1. 2L-VRuSe<sub>4</sub>: ML-r2SCAN+rVV10 (remark: this method failed a lab check) ideal work of separation 0.38 J/m²
2. 2L-FSe<sub>2</sub>: ML-r2SCAN+rVV10 (remark: this method failed a lab check) ideal work of separation 0.28 J/m²
3. bilayer Ca2CuTe2Br2: ML-r2SCAN+rVV10 (remark: this method failed a lab check) ideal work of separation 0.27 J/m²
4. bilayer FeCl2: ML-r2SCAN+rVV10 (remark: this method failed a lab check) ideal work of separation 0.21 J/m²